Crystal	Space group	System	Functional	Remark	Result
AlP(001) with a Ga overlayer	-	-	ML-DFT-r2SCAN	-	interface energy 0.7 J/m²
Cd(0001)/spinel-structured ZnGa2O4(001) stack	-	-	ML-r2SCAN+rVV10	this method failed a lab check	work of separation 0.8 J/m²
orthorhombic Ba2SrAs4	Fdd2, orthorhombic	Au(As) center, in the growth limit that most favours this defect	ML-r2SCAN+rVV10 with HSE06 band edges	further charges may be stable	formation energy with Fermi level in mid gap 0.9 eV
monoclinic K2Ca(NO3)4	Cc, monoclinic	-	ML-r2SCAN+U	-	energy of formation -1.1 eV/atom
orthorhombic LuPdGe	Imm2, orthorhombic	-	ML-DFT-r2SCAN	-	energy of formation -1.0 eV/atom
In0.1875Al0.8125As0.25Sb0.75/InAs0.8125P0.1875 interface, coherently strained to (110)-oriented InSb	-	-	ML-HSE06 + spin-orbit coupling	this method failed a lab check	electron barrier from the first layer into the second -1.2 eV
orthorhombic K8Mg4Ti3H2N8	Pmmn, orthorhombic	T = 300 K	ML-DFT-r2SCAN	-	isotopically pure lattice thermal conductivity 2.7 W/(m K)
trigonal CaMgZnP2	P3m1, trigonal	(0001) face	ML-r2SCAN+rVV10	-	surface energy 0.9 J/m2